Estimated by a model fitted to DFT

ML-predicted r²SCAN+rVV10 predicts that La (0001) [P6₃/mmc] grown on RbAu (110) [Pm3̄m] (remark: this method failed a lab check: work of separation) has a work of separation of 1.22 J/m².
ML-predicted r²SCAN+rVV10 predicts that P-421c Pd4S(110) on P63/mmc Ti(10-10) has a work of separation of 5.47 J/m².
ML-predicted r²SCAN+rVV10 gives TaP (103) [I4₁md] grown on MoSe₂ (0001) [P6₃/mmc] (remark: this method failed a lab check: work of separation) a work of separation of 0.35 J/m².
ML-predicted r²SCAN+rVV10 gives Ni₃Ge (100) [Pm3̄m] grown on HfH₂ (112) [I4/mmm] a work of separation of 3.82 J/m².
ML-predicted r²SCAN+rVV10 gives Pm-3m TlBr(100) on Cmc21 BaMgF4(010) a work of separation of 0.28 J/m².
ML-predicted r²SCAN+rVV10 gives Cr₂AlC (0001) [P6₃/mmc] grown on ZnPtF₆ (011̄2) [R3̄] (remark: this method failed a lab check: work of separation) a work of separation of 3.56 J/m².
ML-predicted r²SCAN+rVV10 gives Na₂S (110) [Fm3̄m] grown on GaSe (0001) [P6₃/mmc] a work of separation of 0.26 J/m².
ML-predicted r²SCAN+rVV10 predicts that Al (100) [Fm3̄m] grown on CuI (111)B [F4̄3m] (remark: this method failed a lab check: work of separation) has a work of separation of 0.59 J/m².